Values estimated by a neural network for real and hypothetical materials (not simulated directly).

Calculations on a (10-10) slab of YAlO<sub>3</sub> (#194) (from the bulk band edges) with ML-HSE06 yield an ionization potential of 6.37 eV.

With ML-r²SCAN, we obtain for Rb<sub>4</sub>Ag<sub>28</sub>Ge<sub>6</sub>S<sub>7</sub>O<sub>21</sub> (#108) (remark: without LO-TO splitting) a maximum zone-center phonon frequency (no LO-TO splitting) of 744 cm^-1.